A (001) slab of Ba₃SiO (Pnma) (from the bulk band edges) was studied in ML-r2SCAN+rVV10, where its VBM depth below vacuum equals 1.76 eV. A (112̄) slab of VLi₃Sc₂S₆ (C2/c) (from the bulk band edges) was studied in ML-DFT (r2SCAN), where its VBM depth below vacuum equals 5.09 eV. The (20-1) surface of InSb2Te4Cl (C2/m) (from the bulk band edges) was studied in ML-r2SCAN+rVV10, where its VBM depth below vacuum equals 5.42 eV. Within ML-r2SCAN+U, the (11-20) surface of MnPb2W2O9 (P-3m1) (from the bulk band edges) is found to have a VBM depth below vacuum of 5.93 eV. Within ML-DFT (r2SCAN), the (105) surface of Ca4CdSe5 (Immm) (from the bulk band edges) is found to have a VBM depth below vacuum of 4.94 eV. Within ML-DFT (r2SCAN), the (021) surface of LaV3O9 (C2221) (from the bulk band edges) is found to have a VBM depth below vacuum of 8.58 eV. A (010) slab of Ag₂TeS₃ (Cmc2₁) (from the bulk band edges) was studied in ML-r2SCAN+rVV10, where its VBM depth below vacuum equals 5.83 eV. A (110) slab of BiNiY (F4̄3m) (from the bulk band edges) was studied in ML-DFT (r2SCAN), where its VBM depth below vacuum equals 3.57 eV. A (011̄6) slab of V₂TbNa₂RbO₈ (P3̄m1) (from the bulk band edges) was studied in ML-DFT (r2SCAN) (remark: 4f levels left out), where its VBM depth below vacuum equals 6.61 eV. Within ML-hybrid DFT (HSE06), the (010) surface of VB2O5 (Amm2) (from the bulk band edges) is found to have a VBM depth below vacuum of 8.15 eV. A (110) slab of BiLaS₃ (P2₁/m) (from the bulk band edges) was studied in ML-DFT (r2SCAN), where its VBM depth below vacuum equals 5.71 eV. The (010) surface of Pb2Fe2O7 (P-1) (from the bulk band edges) was studied in ML-hybrid DFT (HSE06), where its VBM depth below vacuum equals 7.52 eV. Within ML-hybrid DFT (HSE06), a (010) slab of ZnCaBaSbAs (Cmc2₁) (from the bulk band edges) is found to have a VBM depth below vacuum of 2.29 eV. A (111) slab of Zr₃Sc₄O₁₂ (P1̄) (from the bulk band edges) was studied in ML-DFT (r2SCAN), where its VBM depth below vacuum equals 6.91 eV. Within ML-r2SCAN+rVV10, a (110) slab of ZnMg₃Te₄ (P4̄m2) (from the bulk band edges) is found to have a VBM depth below vacuum of 5.94 eV. A (112̄) slab of Ag₅Hf₂Li₅Cl₁₈ (P2/m) (from the bulk band edges) was studied in ML-hybrid DFT (HSE06), where its VBM depth below vacuum equals 7.27 eV. A (0001) slab of AgIn₅Hf₂B₈O₂₄ (R3̄) (from the bulk band edges) was studied in ML-hybrid DFT (HSE06), where its VBM depth below vacuum equals 6.64 eV. Within ML-hybrid DFT (HSE06), the (11-20) surface of In3CoO6 (R-3) (from the bulk band edges) is found to have a VBM depth below vacuum of 6.79 eV. Within ML-r2SCAN+rVV10, a (210) slab of BiCs₃Se₃ (P2₁3) (from the bulk band edges) is found to have a VBM depth below vacuum of 4.11 eV. A (011̄8) slab of ZrBa₄Se₆ (R3̄c) (from the bulk band edges) was studied in ML-hybrid DFT (HSE06), where its VBM depth below vacuum equals 4.29 eV. A (111) slab of SnRb₂I₆ (Fm3̄m) (from the bulk band edges) was studied in ML-hybrid DFT (HSE06), where its VBM depth below vacuum equals 6.18 eV. The (010) surface of ScHf(CN2)2N (Cc) (from the bulk band edges) was studied in ML-r2SCAN+rVV10, where its VBM depth below vacuum equals 6.36 eV. Within ML-hybrid DFT (HSE06), the (001) surface of NaMnO4 (Pnma) (from the bulk band edges) is found to have a VBM depth below vacuum of 8.95 eV. Within ML-hybrid DFT (HSE06), a (100) slab of Mg₂Hf₂GeO₈ (Fmm2) (from the bulk band edges) is found to have a VBM depth below vacuum of 8.19 eV. A (101̄) slab of PaFr₂F₇ (C2/c) (from the bulk band edges) was studied in ML-DFT (r2SCAN), where its VBM depth below vacuum equals 7.74 eV. Within ML-DFT (r2SCAN), the (001) surface of MgSiAs4P9 (P-1) (from the bulk band edges) is found to have a VBM depth below vacuum of 5.16 eV. The (001) surface of TiS2 (Pbca) (from the bulk band edges) was studied in ML-hybrid DFT (HSE06), where its VBM depth below vacuum equals 6.33 eV. The (110) surface of CuFe2O4 (I41/amd) (from the bulk band edges) was studied in ML-DFT (r2SCAN), where its VBM depth below vacuum equals 5.69 eV. A (010) slab of LiGeO₅Ta (P2₁/c) (from the bulk band edges) was studied in ML-hybrid DFT (HSE06), where its VBM depth below vacuum equals 8.75 eV. Within ML-hybrid DFT (HSE06), a (100) slab of WBaSe₄ (I4₁/a) (from the bulk band edges) is found to have a VBM depth below vacuum of 5.92 eV. Within ML-hybrid DFT (HSE06), a (010) slab of Mn₃GeO₄F₂ (Pnma) (from the bulk band edges) is found to have a VBM depth below vacuum of 5.95 eV. A (010) slab of MgSO₄ (Cm) (from the bulk band edges) was studied in ML-hybrid DFT (HSE06), where its VBM depth below vacuum equals 9.28 eV.